Within ML-r²SCAN, the Mo–W antisite pair in W₆Mo₃Be₃N₁₀ in #123 (charge: 0) is found to have an energy to exchange two nearby atoms of -0.3 eV. Ta and Bi on each other's sites in Ti2TaBi in Cm (charge: 0) was studied in ML-r²SCAN, where its energy to exchange two nearby atoms equals 1.0 eV. The Sc–Si antisite pair in ScPmSiO₅ in #14 (charge: 0) was studied in ML-r²SCAN+rVV10, where its energy to exchange two nearby atoms equals 3.2 eV. Within ML-r²SCAN, P and Mg on each other's sites in Ba2Mg2P2O in P63/mmc (charge: 0) is found to have an energy to exchange two nearby atoms of 4.6 eV. Within ML-r²SCAN, Al and Ta on each other's sites in Ca4AlTaO8 in Cmmm (charge: 0) is found to have an energy to exchange two nearby atoms of 0.5 eV. Ge and Si on each other's sites in Zr4GeSi3 in P21/m (charge: 0) was studied in ML-r²SCAN, where its energy to exchange two nearby atoms equals 0.1 eV. The In–Sn antisite pair in SnIn₂MgSb₄ in #121 (charge: 0) was studied in ML-r²SCAN, where its energy to exchange two nearby atoms equals 0.1 eV. Within ML-r²SCAN, the Ga–Ba antisite pair in Ga₄BaO₇ in #31 (charge: 0) is found to have an energy to exchange two nearby atoms of 4.3 eV. The Ir–V antisite pair in IrV in #51 (charge: 0) was studied in ML-r²SCAN, where its energy to exchange two nearby atoms equals 1.6 eV. Sm and Mo on each other's sites in Sm3MoO7 in P2 (charge: 0) was studied in ML-r²SCAN+U, where its energy to exchange two nearby atoms equals 2.4 eV. The Mo–Mg antisite pair in MoMg₃N₄ in #31 (charge: 0) was studied in ML-r²SCAN, where its energy to exchange two nearby atoms equals 4.8 eV. Ni and Nb on each other's sites in NiNb2O6 in P42/mnm (charge: 0) was studied in ML-r²SCAN+U, where its energy to exchange two nearby atoms equals 0.6 eV.